Machine-learning estimates, not calculations

Q: What does ML-predicted r2SCAN give for interstitial oxygen diffusion in 4H-SiC (P6$_3$mc) (q = +2)?
A: The migration barrier is 2.65 eV.